A fitted model's guesses for known or invented materials (not first-principles results):

- calcium iridium tantalum oxide Ca2IrTaO6 in C2/m, no. 12: ML-DFT-r2SCAN refr. index 2.4
- cesium thallium vanadium sulfide CsTlVS3 in P-1, no. 2: ML-DFT-HSE06 refr. index 2.2
- barium titanium tungsten oxide Ba3TiW2O9 in C2, no. 5: ML-r²SCAN+U and PBEsol+U refr. index 3.1
- Sr9Cr6MoW2O27 in P21/c, no. 14: ML-DFT-HSE06 refr. index 2.3
- Li3Al18Si5N9O25 in P-1: ML-DFT-r2SCAN refr. index 1.8
- Rh3MoO3F3 in R3, no. 146: ML-DFT-r2SCAN refr. index 3.3
- terbium sodium phosphide Tb3Na3P4 in I-43d, no. 220: ML-r²SCAN, of the electrons alone, at long wavelengths refr. index 3.2
- barium yttrium sulfide BaY2S4 in Pnma, no. 62: ML-DFT-r2SCAN refr. index 2.3
- barium germanide Ba2Ge in Fm-3m, no. 225: ML-r²SCAN, of the electrons alone, at long wavelengths refr. index 3.8
- Zr11SiO24 in P1, no. 1: ML-r²SCAN+U and HSE06 refr. index 2.1
- yttrium thulium oxide YTmO3 in Pnma, no. 62: ML-DFT-r2SCAN refr. index 2.0
- Mo2Se3S in P3m1: ML-DFT-HSE06 refr. index 3.5
- CaAl2O4 in R3m: ML-DFT-r2SCAN refr. index 1.7
- nickel aluminum oxide NiAlO3 in P-1, no. 2: ML-r²SCAN+U and HSE06 refr. index 2.4
- TaAsO4 in Cc, no. 9: ML-r²SCANh, of the electrons alone, at long wavelengths refr. index 2.0
- InGa2Cu3Te3S3 in Pc, no. 7: ML-HSEsol, of the electrons alone, at long wavelengths refr. index 2.8
- Cs4Sc6Sb4O21 in P31, no. 144: ML-r²SCANh, of the electrons alone, at long wavelengths refr. index 1.8
- barium magnesium copper phosphide Ba3Mg2Cu2P4 in I4mm, no. 107: ML-DFT-r2SCAN refr. index 3.1
- barium nickel fluoride BaNi2F6 in P4/m, no. 83: ML-r²SCAN+U and HSE06 refr. index 1.55
- BaSnGePd2O9 in R3: ML-DFT-r2SCAN refr. index 2.3
- NaBSe2 in C2/c, no. 15: ML-DFT-HSE06 refr. index 2.2
- Sr3CaSn2W2O12 in P1, no. 1: ML-r²SCAN+U and HSE06 refr. index 2.2
- mercury indium aluminum selenide HgInAlSe4 in I-4, no. 82: ML-r²SCANh, of the electrons alone, at long wavelengths refr. index 2.6
- lithium iron oxide LiFeO2 in P63/mmc, no. 194: ML-r²SCAN+U and HSE06 refr. index 2.1